Surrogate-model predictions

compound  theory  remark  W_sep [J/m2]
AlAs(100) grown on ZnSiAs2(100)  ML-estimated r2SCAN+rVV10  -  1.9
Pnma NiSi(011) on P63/mmc BN(0001)  ML-estimated r2SCAN+rVV10  this method failed a lab check: work of separation  0.4
BaSe3(001) grown on CaZnF4(001)  ML-estimated r2SCAN+rVV10  -  0.7
HfMo2(111) grown on Pd13Te3(111)  ML-estimated r2SCAN+rVV10  -  5
MnPt(001) grown on CuAlSe2(110)  ML-estimated r2SCAN+rVV10  this method failed a lab check: work of separation  1.7
Ta2Se3(10-1) grown on P2O5(100)  ML-estimated r2SCAN+rVV10  this method failed a lab check: work of separation  0.2
Ir(111) grown on Sr2NI(10-14)  ML-estimated r2SCAN+rVV10  this method failed a lab check: work of separation  1.8
AuSn(10-11) grown on PrBr3(11-20)  ML-estimated r2SCAN+rVV10  this method failed a lab check: work of separation  0.3
MoP(0001) grown on YNi2(111)  ML-estimated r2SCAN+rVV10  -  3.6
Ti3B4(001) grown on orthorhombic BaTiO3(010)  ML-estimated r2SCAN+rVV10  this method failed a lab check: work of separation  1.9
Ag(111) grown on TiC(100)  ML-estimated r2SCAN+rVV10  -  1.6
P21/m PbTi3O7(001) on R-3m CdCl2(0001)  ML-estimated r2SCAN+rVV10  -  0.4
Cu3TaS4(100) grown on NaInS2(10-14)  ML-estimated r2SCAN+rVV10  -  0.8
ScSb(100) grown on AlB2-type YSi2(10-10)  ML-estimated r2SCAN+rVV10  -  1.1
BaAg5(0001) grown on ScPd3(111)  ML-estimated r2SCAN+rVV10  -  2.6
Zr5Si3(10-10) grown on HfSi2(021)  ML-estimated r2SCAN+rVV10  -  3.4
V3Sn(110) grown on SrSn(010)  ML-estimated r2SCAN+rVV10  -  1.9
WB(001) grown on K2Pt(110)  ML-estimated r2SCAN+rVV10  this method failed a lab check: work of separation  1.6
MgAg(100) grown on La2SiO5(010)  ML-estimated r2SCAN+rVV10  this method failed a lab check: work of separation  0.9
P21/c Co2Al9(101) on Cmcm FeAl6(001)  ML-estimated r2SCAN+rVV10  -  2.9
FeCo(110) grown on InGaO3(0001)  ML-estimated r2SCAN+rVV10  this method failed a lab check: work of separation  2.2
Ir(110) grown on BaSnO3(110)  ML-estimated r2SCAN+rVV10  this method failed a lab check: work of separation  2.3
RuAl(100) grown on BeS(100)  ML-estimated r2SCAN+rVV10  this method failed a lab check: work of separation  2.7
Fm-3m ScS(100) on Cmc21 Rb2Se3(010)  ML-estimated r2SCAN+rVV10  this method failed a lab check: work of separation  0.5
TiB2(10-12) grown on BAsO4(100)  ML-estimated r2SCAN+rVV10  this method failed a lab check: work of separation  3
NiB(111) grown on Sn(110)  ML-estimated r2SCAN+rVV10  -  1.8
ZrRu(100) grown on Ta4AlC3(0001)  ML-estimated r2SCAN+rVV10  -  5.3
Nb(110)/C54-type TiSi2(001)  ML-estimated r2SCAN+rVV10  this method has passed no lab check, and failed one on pairs that react  4.3
Sr3SnO(100) grown on NbGe2(10-10)  ML-estimated r2SCAN+rVV10  -  1.8
SiC(111)A [F-43m] grown on Ba4Ta2O9(0001)  ML-estimated r2SCAN+rVV10  -  0.8
Bi2Ru2O7(111) grown on Li2PdO2(001)  ML-estimated r2SCAN+rVV10  this method failed a lab check: work of separation  1
V8N(110) grown on Ba3P4(110)  ML-estimated r2SCAN+rVV10  this method failed a lab check: work of separation  2.8